Neural-network predictions for real and hypothetical materials (not first-principles results).

When C13H10N2O3 [No. 21] is calculated with ML-r2SCAN+rVV10, the bulk modulus K is 14.1 GPa.
When Ga2SiS5 [No. 14] is calculated with ML-r2SCAN+rVV10, the bulk modulus K is 27.2 GPa.